Surrogate-model predictions

Task: estimate the ML-estimated HSE06 result for a complex of C replacing a Hf atom and a H interstitial in m-HfO2.
Answer: defect-pair binding energy for C_Hf(0) + H_i(-1) → C_Hf–H_i(-1) 2.97 eV

Task: estimate the estimated HSE06 result for B on Mg's site next to Cl on O's site in MgO [Fm-3m] (remark: shallow levels aren't counted).
Answer: (-1/-2) level measured from the valence band maximum 6.49 eV

Q: What does ML-estimated HSE06 give for the C_Y-Zr_Y complex in cubic Y2O3?
A: The pair binding energy (C_Y(-3) + Zr_Y(0) → C_Y–Zr_Y(-3)) is 1.51 eV.

Q: What does estimated HSE06 give for the P-on-In substitution and interstitial Co on neighbouring sites in c-In2O3?
A: The binding energy (positive if they attract) (P_In(+1) + Co_i(+1) → P_In–Co_i(+2)) is 0.63 eV.

Q: What does ML-estimated r2SCAN give for Mn_Zn–V_Zn pair, q = -2 in ZnTe [F-43m] (zinc-blende)?
A: The migration energy is 1.22 eV.

Q: What does ML-estimated HSE06 give for Fe in interstitial configuration in the +2 charge state in anatase TiO2?
A: The migration barrier is 0.87 eV.

Q: What does ML-predicted r2SCAN give for the +1 state of mobile interstitial P in rutile GeO2?
A: The migration barrier is 1.49 eV.

Task: estimate the surrogate r2SCAN result for the +3 state of interstitial N atoms in Al2O3 (θ-phase).
Answer: rate-limiting migration barrier 1.74 eV

Q: What does estimated HSE06 give for the Nb_Si-O_i complex in α-quartz SiO2 (remark: shallow levels aren't counted)?
A: The transition level below conduction band (-2/-3) is 0.16 eV.

Q: What does surrogate HSE06 give for a Nb_Si substitution paired with a N vacancy in beta-Si3N4 [P63/m] (remark: shallow levels aren't counted)?
A: The +1/0 charge-state transition energy above the VBM is 1.59 eV.

Task: estimate the ML-estimated HSE06 result for a single Fe interstitial and substitutional Al on the C site on neighbouring sites in C [Fd-3m].
Answer: defect-pair binding energy for Al_C(-1) + Fe_i(0) → Al_C–Fe_i(-1) 0.76 eV

Q: What does estimated HSE06 give for a nearest-neighbor pair of calcium at a gallium site and substitutional carbon on the gallium sublattice in alpha-GaN (remark: shallow levels aren't counted)?
A: The +1/0 thermodynamic level (from VBM) is 0.83 eV.